Within ML-HSE06, interstitial F in Tl4Hg3As2F18 [I4/m] (remark: further charges may be stable) is found to have a (−/0) level relative to the valence band maximum of 1.08 eV.
Within ML-HSE06, N on O's site in CaZrO3 [Pnma] (remark: further charges may be stable) is found to have a (−/0) level relative to the valence band maximum of 2.20 eV.
Within ML-r2SCAN with HSE06 band edges, P on O's site in La2Hf2O7 [Fd-3m] (remark: further charges may be stable) is found to have a (−/0) level relative to the valence band maximum of 2.85 eV.
Within ML-HSE06, phosphorus substituting for sulfur in Ag$_{3}$NbS$_{4}$ [No. 215] (remark: further charges may be stable) is found to have a (−/0) level relative to the valence band maximum of 0.95 eV.